Estimates for ideal, clean interfaces

Si-terminated Ti3SiC2(0001) (312 MAX structure) with a Pd(001) overlayer by ML-predicted r2SCAN+rVV10 (remark: this method has passed no lab check, and failed one on pairs that react) => ideal work of separation 5.12 J m-2
BiTi8O7(010) on a TiN(100) substrate by ML-predicted r2SCAN+rVV10 => ideal work of separation 1.78 J m-2
TiRe(110) on a LaPt2(110) substrate by ML-predicted r2SCAN+rVV10 => ideal work of separation 3.93 J m-2
TiSi2(010) (Cmcm) on a BaTiF6(01-12) substrate by ML-predicted r2SCAN+rVV10 (remark: this method failed a lab check: work of separation) => ideal work of separation 1.04 J m-2
CoGe2(201) on a Mg(0001) substrate by ML-predicted r2SCAN+rVV10 => ideal work of separation 1.86 J m-2
cubic TaN(100) on a PtS(101) substrate by ML-predicted r2SCAN+rVV10 (remark: this method failed a lab check: work of separation) => ideal work of separation 2.23 J m-2
LiPb(10-11) on a hexagonal Co(10-10) substrate by ML-predicted r2SCAN+rVV10 => ideal work of separation 2.24 J m-2
MgSiAs2(100) on an InGaN2(100) [wurtzite (11-20)] substrate by ML-predicted r2SCAN+rVV10 => ideal work of separation 1.84 J m-2
Sc-terminated ScB2(11−21) (aluminium diboride structure) with an In(101) overlayer by ML-predicted r2SCAN+rVV10 (remark: this method has passed no lab check, and failed one on pairs that react) => ideal work of separation 1.8 J m-2
RhSi(110) on a CoSn(0001) substrate by ML-predicted r2SCAN+rVV10 => ideal work of separation 3.64 J m-2
Y5Ge3(0001) on a Ti3AlC2(0001) substrate by ML-predicted r2SCAN+rVV10 => ideal work of separation 3.23 J m-2
NbIr3(110) on a BaZnF4(110) substrate by ML-predicted r2SCAN+rVV10 (remark: this method failed a lab check: work of separation) => ideal work of separation 1.84 J m-2
HoRh(111) on a ZrN(100) substrate by ML-predicted r2SCAN+rVV10 => ideal work of separation 2.66 J m-2
MoP(0001) on a trigonal SiO2(10-10) substrate by ML-predicted r2SCAN+rVV10 (remark: this method failed a lab check: work of separation) => ideal work of separation 3.13 J m-2
TaSi2(11−21) (C40 structure) with a Ni(111) overlayer by ML-predicted r2SCAN+rVV10 (remark: this method has passed no lab check, and failed one on pairs that react) => ideal work of separation 4.46 J m-2
HfIr3(111) on a Hf3Al3C5(0001) substrate by ML-predicted r2SCAN+rVV10 => ideal work of separation 4.37 J m-2